Surrogate-model predictions

monoclinic Ag2ZnSiO4 (010) with a bcc Mo (110) overlayer was studied in ML-estimated r2SCAN+rVV10 (remark: this method failed a lab check: work of separation), where its interface separation energy equals 2.39 J/m^2.

Within ML-estimated r2SCAN+rVV10, Im-3m Ra(100) on Cmcm ZrSi2(001) is found to have an interface separation energy of 1.09 J/m^2.

Within ML-estimated r2SCAN+rVV10, hcp Os (0001) with a cubic Mo3Si (111) overlayer is found to have an interface separation energy of 5.28 J/m^2.

Fm-3m ScSb(100) on F-43m ThNiSn(100) was studied in ML-estimated r2SCAN+rVV10 (remark: this method failed a lab check: work of separation), where its interface separation energy equals 1.58 J/m^2.

Within ML-estimated r2SCAN+rVV10, orthorhombic Cd2GeAs4 (100) with an orthorhombic Pt3Ge2 (001) overlayer (remark: this method failed a lab check: work of separation) is found to have an interface separation energy of 1.22 J/m^2.

P21/m TaSe3(001) on Pbcn W2C(010) was studied in ML-estimated r2SCAN+rVV10, where its interface separation energy equals 2.22 J/m^2.

hexagonal Ru (10-10) with a cubic YPt3 (100) overlayer was studied in ML-estimated r2SCAN+rVV10, where its interface separation energy equals 4.42 J/m^2.

Within ML-estimated r2SCAN+rVV10, P63/mmc Co(10-11) on P6/mmm NbB2(10-11) is found to have an interface separation energy of 3.79 J/m^2.